Predictions of a model fitted to DFT for possibly hypothetical materials:

formula	theory	remark	W_sep [J/m²]
Au(001)/BaSO₄(001)	ML-r2SCAN+rVV10	this method failed a lab check	0.4
RuAl(110)/NiGe(210)	ML-r2SCAN+rVV10	this method failed a lab check	3.0
K(110)/TiO2-terminated BaTiO₃(001)	ML-r2SCAN+rVV10	this method failed a lab check	1.2
Be(0001) on Ca-ended CaSnO3(010) (orthorhombic perovskite structure)	ML-r2SCAN+rVV10	this method failed a lab check	1.1
Ca(111)/corundum-structured Al₂O₃(011̄2)	ML-r2SCAN+rVV10	this method failed a lab check	1.5
Pt3Sn(111) on TiSi2(010) (C49 structure)	ML-r2SCAN+rVV10	this method failed a lab check	3.4
Ru(0001)/BaF₂(110)	ML-r2SCAN+rVV10	this method failed a lab check	0.5
Cr(110)/Zr-terminated ZrB₂(0001)	ML-r2SCAN+rVV10	this method failed a lab check	4.3
Mo(110)/RuO₂(100)	ML-r2SCAN+rVV10	this method failed a lab check	4.5
La(111)/TaN-terminated ε-TaN-structured TaN(112̄1)	ML-r2SCAN+rVV10	this method failed a lab check	2.8
Mo(110) on BaO-ended BaSnO3(001) (cubic perovskite structure)	ML-r2SCAN+rVV10	this method failed a lab check	1.0
Be(0001)/MoO₂(1̄01)	ML-r2SCAN+rVV10	this method failed a lab check	1.8
Au(111)/MgWO₄(010)	ML-r2SCAN+rVV10	this method failed a lab check	0.5
Pd(001) on NiSi(011) (MnP structure)	ML-r2SCAN+rVV10	this method failed a lab check	4.2
Rh(001)/LiYF₄(112)	ML-r2SCAN+rVV10	this method failed a lab check	0.6
Hf(0001)/SrMoO₄(112)	ML-r2SCAN+rVV10	this method failed a lab check	2.5
Ca(001)/Sr-terminated SrHfO₃(101)	ML-r2SCAN+rVV10	this method failed a lab check	1.0
W(110)/corundum-structured Ga₂O₃(011̄2)	ML-r2SCAN+rVV10	this method failed a lab check	2.5
La(111)/Hf-terminated SrHfO₃(010)	ML-r2SCAN+rVV10	this method failed a lab check	1.8
Pt₃Sn(111)/MoB₂(101̄4)	ML-r2SCAN+rVV10	this method failed a lab check	3.3
Pt(111)/BeAl₂O₄(100)	ML-r2SCAN+rVV10	this method failed a lab check	1.6
Cr(110)/Pb-terminated PbTiO₃(100)	ML-r2SCAN+rVV10	this method failed a lab check	1.3
Ir(001) on S-ended Ti2SC(0001) (211 MAX structure)	ML-r2SCAN+rVV10	this method failed a lab check	2.8
Cd(0001)/Sr-terminated SrHfO₃(010)	ML-r2SCAN+rVV10	this method failed a lab check	0.7
Y(0001) on PbF2(111) (fluorite structure)	ML-r2SCAN+rVV10	this method failed a lab check	2.7
NiAl(110)/Sr-terminated SrVO₃(001)	ML-r2SCAN+rVV10	this method failed a lab check	1.1
Ga(010)/Si-terminated RuSi(111)	ML-r2SCAN+rVV10	this method failed a lab check	2.3
Na(110)/Ti-terminated Ti₅Si₃(0001)	ML-r2SCAN+rVV10	this method failed a lab check	1.1
CoAl(110)/HfSi₂(101)	ML-r2SCAN+rVV10	this method failed a lab check	3.3
Pb(001)/PtSi(111)	ML-r2SCAN+rVV10	this method failed a lab check	1.4
Ni(111)/SrF₂(110)	ML-r2SCAN+rVV10	this method failed a lab check	0.5
Sn(100)/TaSi₂(0001)	ML-r2SCAN+rVV10	this method failed a lab check	2.0